Estimated by a model fitted to DFT

surrogate r²SCAN+rVV10 gives R-3m B13C2(0001) on P-3m1 CaMg2Sb2(0001) (remark: this method failed a lab check: work of separation) a work of separation of 1.85 J/m².
surrogate r²SCAN+rVV10 predicts that AlB2-type YSi2(10-11) deposited on orthorhombic IrSi(010) has a work of separation of 2.88 J/m².
surrogate r²SCAN+rVV10 predicts that hexagonal MoN(10-10) deposited on cubic ZnSe(110) (remark: this method failed a lab check: work of separation) has a work of separation of 1.6 J/m².
surrogate r²SCAN+rVV10 predicts that the ZrC(110)/Au(001) interface (remark: this method has passed no lab check, and failed one on pairs that react) has a work of separation of 3.03 J/m².
surrogate r²SCAN+rVV10 gives tetragonal SrMoO4(001) deposited on orthorhombic LaCrO3(001) a work of separation of 1.01 J/m².
surrogate r²SCAN+rVV10 gives cubic Ca(111) deposited on orthorhombic BaZnOS(110) (remark: this method failed a lab check: work of separation) a work of separation of 1.94 J/m².
surrogate r²SCAN+rVV10 gives I4/m Ti5Te4(110) on P4/mbm Mo3B2(110) a work of separation of 2.24 J/m².
surrogate r²SCAN+rVV10 gives tetragonal Zr2Si(101) deposited on cubic MgSe(100) (remark: this method failed a lab check: work of separation) a work of separation of 1.22 J/m².